However they are worded, all statements below give machine-learned estimates of the named method's results, not calculations or measurements. Some random noise has been added.

For a system consisting of a substitutional Cu impurity at the Ga site adjacent to Zn at an interstitial site in gallium antimonide-I, the surrogate hybrid DFT (HSE06) binding energy Eb (neutral defects, > 0 is attractive) is 1.7 eV.
The value we adopt for the surrogate hybrid DFT (HSE06) binding energy (neutral pair from neutral constituents, positive means attraction) of the Au(i)-Li(i) associate in cubic yttrium oxide is about 2.7 eV.
With exchange and correlation described by surrogate hybrid DFT (HSE06), the pair binding energy (> 0 is attractive) for neutral pair from neutral constituents for Zn on the Ge site neighboring an interstitial Mn atom in quartz-type GeO₂ is about 6.8 eV.
Checked the surrogate hybrid DFT (HSE06) binding energy (positive if they attract) (between neutral defects) for a Mn interstitial defect adjacent to a P-for-O substitution (Mnᵢ–P_O) in α-quartz germanium(IV) oxide (P3₁21) and got 3.5 eV.
